{"formula": "Al2Zn2As3PN32", "sg": "C2/c", "xc": "ML-DD-r2SCANH with spin-orbit coupling", "predicted band gap [eV]": 6.0}
{"formula": "MgNi5As4", "sg": "P42mc", "xc": "ML-HSE06", "predicted band gap [eV]": 0.0}
{"formula": "Ruddlesden-Popper SrSm2Al2O7", "xc": "ML-HSE06", "remark": "4f levels left out", "predicted band gap [eV]": 4.9}
{"formula": "Cs2KBi2Cl9", "sg": "P321", "xc": "ML-HSE06", "predicted band gap [eV]": 3.9}